Estimates, from a fitted model

# ML-estimated volume per atom [Å³/atom]; ML-estimated temperature of fusion [kelvin]; ML-estimated formation enthalpy [eV per atom]; ML-estimated Debye temperature [K]; ML-estimated shear modulus [GPa]
LuB$_{4}$W = 10.24 2713 -0.66 640 198
SiSnO$_{4}$ = 11.61 1794 -2.5 571 78
Dy$_{6}$AgBr$_{13}$ = 30.3 1063 -1.9 157 11.5
Cs$_{2}$Sr$_{3}$Si$_{6}$O$_{16}$ = 15.59 1587 -3.2 400 34.7
Pr$_{2}$Sn = 31.1 1790 -0.73 208 27.6
KTcNClO$_{4}$ = 18.28 616 -1.3 208 9.0
C2 GeTl5 = 27.6 488 0.04 84.0 6.0
Si4Rh9 = 13.18 1821 -0.70 374 87
RbCuVH$_{2}$O$_{5}$ = 12.69 915 -1.7 313 19.3
InNb$_{4}$S$_{8}$ = 20.1 1612 -1.2 298 40.6
CdCu$_{2}$(PS$_{3}$)$_{2}$ = 20.0 1010 -0.45 253 19.3
EuBeF$_{4}$ = 13.10 1172 -3.9 346 29.5
ZrSiAg$_{3}$AuSe$_{3}$ = 21.2 1146 -0.52 176 19.0
Rb$_{4}$Sb$_{8}$SiP$_{4}$O$_{34}$ = 14.24 1398 -2.0 394 43.6
LiFe0.82Mn0.18PO4 = 10.72 1284 -2.4 565 48.2
Sr$_{9}$Ga$_{2}$O$_{12}$ = 15.71 2078 -2.9 404 55
CaH$_{2}$S$_{2}$O$_{8}$ = 11.82 711 -1.8 382 18.5
Er$_{5}$GeS$_{4}$ = 21.2 2456 -2.0 292 53
RbNiS = 25.1 1097 -0.79 208 15.9
K$_{2}$MgP$_{2}$MoO$_{10}$ = 14.28 1151 -2.5 415 30.8
ZrTl$_{2}$BaSe$_{4}$ = 29.8 1289 -1.3 161 16.4
K2PtC4P4 = 22.8 792 0.04 203 10.1
SrGeMo = 23.5 1635 -0.35 248 34.8
C2/m AgCo$_{0.95}$Zn$_{0.05}$Se$_{2}$O$_{8}$ = 13.28 837 -0.8 287 22.9